These calculated values have been blurred a little, so none is exact

According to approximate HSE06, Al on Hf's site next to W on Hf's site in HfZrO4 [Pc] (an ordered alloy) has a binding energy (positive if they attract) (Al_Hf(-1) + W_Hf(+2) → Al_Hf–W_Hf(+1)) of 0.52 eV.
At the approximate HSE06 level, Al on Si's site next to a vacancy of N in Si2N2O [Cmc21] (remark: Al_Si–v_N can rearrange into a lower defect; v_N can rearrange into a lower defect) shows a binding energy (positive if they attract) (Al_Si(-1) + v_N(-1) → Al_Si–v_N(-2)) of -0.72 eV.
At the approximate HSE06 level, a substitutional Al atom complexed with a substitutional Sn atom in c-Si (remark: Al_Si–Sn_Si(0) may not be converged) shows a binding energy (positive if they attract) (between neutral defects) of 0.38 eV.
At the approximate HSE06 level, Hf-site Ti complexed with an O monovacancy in Hf1 O2 [Pca21, no. 29] shows a binding energy (positive if they attract) (Ti_Hf(0) + v_O(+2) → Ti_Hf–v_O(+2)) of 0.78 eV.